tetragonal intermetallic Sc$_5$Ta$_2$InGa$_{12}$ (I4/mmm) by ML-r²SCAN (remark: without LO-TO splitting) => highest-frequency Γ mode without LO–TO splitting 270 cm^-1
orthorhombic strontium platinum oxide Sr$_4$PtO$_6$ (Ccc2) by ML-r²SCAN (remark: without LO-TO splitting) => highest-frequency Γ mode without LO–TO splitting 595 cm^-1
triclinic HAlO$_2$ (P$\bar{1}$) by ML-r²SCAN (remark: without LO-TO splitting) => highest-frequency Γ mode without LO–TO splitting 3089 cm^-1
monoclinic tantalum molybdenum oxide Ta$_{12}$MoO$_{33}$ (C2) by ML-r²SCAN (remark: without LO-TO splitting) => highest-frequency Γ mode without LO–TO splitting 1024 cm^-1